Estimated by a model fitted to DFT

I41md NbAs(001) on Fd-3m YPt2(100) was studied in ML-r2SCAN+rVV10, where its work of separation W_sep equals 3.6 J/m2.

a film of c-BN (110) on Ca2Ta2O7 (100) was studied in ML-r2SCAN+rVV10, where its work of separation W_sep equals 1.3 J/m2.

Within ML-r2SCAN+rVV10, a film of NbSb2 (001) on MgAl2O4 (111) (remark: this method failed a lab check: work of separation) is found to have a work of separation W_sep of 2.3 J/m2.

Within ML-r2SCAN+rVV10, a film of Hf3Al3C5 (0001) on MnF2 (101) (remark: this method failed a lab check: work of separation) is found to have a work of separation W_sep of 2.3 J/m2.

R-3m Sr2NBr(10-14) on Pnma Sn2S3(101) was studied in ML-r2SCAN+rVV10, where its work of separation W_sep equals 0.5 J/m2.

Within ML-r2SCAN+rVV10, a film of TiSi2 (111) [Fddd] on HfN (100) is found to have a work of separation W_sep of 2 J/m2.

Within ML-r2SCAN+rVV10, a film of LuPd (100) on FePd (001) is found to have a work of separation W_sep of 3.3 J/m2.

the W2C (101)/Cd (0001) interface was studied in ML-r2SCAN+rVV10 (remark: this method has passed no lab check, and failed one on pairs that react), where its work of separation W_sep equals 2.2 J/m2.

a film of YB2 (11-20) on PrH2 (111) was studied in ML-r2SCAN+rVV10, where its work of separation W_sep equals 1.6 J/m2.

Within ML-r2SCAN+rVV10, a film of Mo3Ge (100) on NbRh3 (100) is found to have a work of separation W_sep of 4.4 J/m2.

a film of CoSi (100) on VNi3 (001) was studied in ML-r2SCAN+rVV10, where its work of separation W_sep equals 4.5 J/m2.

a film of perovskite CaSnO3 (001) on cubic GaN (110) was studied in ML-r2SCAN+rVV10, where its work of separation W_sep equals 2.1 J/m2.

Within ML-r2SCAN+rVV10, Pm-3n Mo3Si(111) on P-31m InSiTe3(0001) (remark: this method failed a lab check: work of separation) is found to have a work of separation W_sep of 2.6 J/m2.

Within ML-r2SCAN+rVV10, a film of Cu2CdSnS4 (001) on MgAs4 (100) is found to have a work of separation W_sep of 0.7 J/m2.

Within ML-r2SCAN+rVV10, Pm-3n Mo3Ge(100) on I-42d CuBSe2(110) (remark: this method failed a lab check: work of separation) is found to have a work of separation W_sep of 2.2 J/m2.

Within ML-r2SCAN+rVV10, a film of Sc2C (0001) on PbF2 (111) (remark: this method failed a lab check: work of separation) is found to have a work of separation W_sep of 3 J/m2.